HfCrB2 (Amm2); ML-r²SCAN; bulk modulus: 220 GPa
interface of Al0.1875Ga0.8125As0.875P0.125 with Ge on GaAs(001); ML-HSE06 + spin-orbit coupling (remark: this method failed a lab check); electron barrier from the first layer into the second: -0.17 eV
monoclinic neptunium selenide NpSe3 (P2_1/m); ML-HSE; estimated band gap: 0.90 eV
Na4GaRh3S8 (Pnma); ML-r²SCAN; mean lattice thermal conductivity with one isotope of each element at 300 K by the Boltzmann equation in r2SCAN: 3.3 W/(m K)
Cu(111)–scheelite-structured CaWO4(001) interface; ML-r²SCAN+rVV10 with HSE06 band edges; electron barrier: 1.21 eV
tetragonal Cd3Cs2H15K3Rb4 (I4/mcm); ML-HSE; electronic permittivity: 2.89
orthorhombic Cu3Pd2Se3 (Immm); ML-r²SCAN; formation energy: -0.18 eV/atom
glassy Ge–P–Se (31 at.% Ge, 7 at.% P and 62 at.% Se); ML-r²SCAN with HSE06's shift (remark: a learned potential made the glass; this method failed a lab check); estimated Tauc gap: 1.51 eV
Pr2Sn3P (Amm2); ML-r²SCAN (remark: 4f levels left out); estimated band gap: 0.00 eV
monolayer SnS on AuIn2(111); ML-r²SCAN+rVV10 with HSE06 band edges (remark: this method failed a lab check); electron barrier: 0.83 eV
monoclinic potassium cerium chloride K2CeCl8 (C2/m); ML-r²SCAN+rVV10; hole mass: 5.2 m_e
ThFe4P12 (Im-3), (111) surface; ML-r²SCAN; adsorption energy of CO by r2SCAN: -1.93 eV
melt-quenched amorphous Co–Zr–La (67 at.% Co, 17 at.% Zr and 16 at.% La); ML-r²SCAN (remark: a learned potential made the glass); formation energy: 0.00 eV/atom
amorphous La60Ti28Zr7Ta5 oxide; ML-r²SCAN (remark: a learned potential made the glass); static dielectric constant: 24.4
YOF(0001) on an InPS4(100) substrate; ML-r²SCAN+rVV10 with HSE06 band edges; valence offset (film less substrate): -0.09 eV
cubic intermetallic Ac3Ag3Bi4 (I-43d); ML-r²SCAN+rVV10 (remark: without LO-TO splitting); highest zone-center phonon: 127 cm-1
interface of GaAs0.0625P0.3125Sb0.625 with AlAs on GaAs(110); ML-HSE06 + spin-orbit coupling (remark: this method failed a lab check); hole barrier from the first layer into the second: 1.30 eV
CsNaHgTe2 (I-4m2); ML-r²SCAN+rVV10 and PBEsol+U; static dielectric constant: 14.0
monoclinic ClH2LaO2(001) surface (P2_1/m), from the bulk band edges; ML-r²SCAN+rVV10; ionization potential: 7.43 eV
tetragonal barium titanium sulfide Ba3TiS5 (I4/mcm), substitutional I impurity at the S site, in the growth that favours it most; ML-r²SCAN+rVV10 with HSE06 band edges (remark: further charges may be stable); formation energy with Fermi level in mid gap: 0.31 eV
orthorhombic Be2Ca2Si3SrZn(112) surface (Cmcm); ML-DFT-LDA; work function: 3.73 eV
Fd-3m LaRu2(110) on R-3m B6O(10-11); ML-r²SCAN+rVV10 with HSE06 band edges (remark: this method failed a lab check); electron barrier: 1.22 eV
Ti3MnAl3Ge2 (P-62m), (10-10) surface; ML-r²SCAN+rVV10; work function: 4.03 eV
W(110)–wurtzite-structured GaN(11−20) interface; ML-r²SCAN+rVV10 with HSE06 band edges; electron barrier: 0.98 eV
SrO(100) covered by Zr5Ge3(10-10); ML-r²SCAN+rVV10 with HSE06 band edges (remark: this method failed a lab check); electron barrier: 0.36 eV
rhombohedral radium rhodium bismuth oxide RaRhBiO6 (R3m), at 300 K; ML-r²SCAN; isotopically pure lattice thermal conductivity: 3.20 W/(m K)
InSe monolayer supported on Re(0001); ML-r²SCAN+rVV10; unrelaxed work of separation: 2.33 J/m²
monoclinic BNa3P2 (P2_1/c), substitutional Be impurity at the B site; ML-DD-RSH-CAM (remark: further charges may be stable); transition level above valence band (0/-1): 0.96 eV
interface of PbZr0.5Ti0.5O3 with SrZr0.5Hf0.5O3 on AgTaO3(001); an ML model of a dielectric-dependent hybrid + spin-orbit coupling (remark: this method failed a lab check); electron barrier from the first layer into the second: 1.60 eV
glassy hafnium silicon zirconium oxide (Si/(Hf+Si+Zr) = 0.28, Zr/(Hf+Si+Zr) = 0.07); ML-r²SCAN with HSE06's shift (remark: a learned potential made the glass; this method failed a lab check); estimated Tauc gap: 5.63 eV
Tl in Mo at 450 K; ML-r²SCAN; free energy of segregation to grain boundaries: -1.39 eV
monoclinic B2N2Se (P2); ML-r²SCAN; mean lattice thermal conductivity with one isotope of each element at 300 K by the Boltzmann equation in r2SCAN: 62 W/(m K)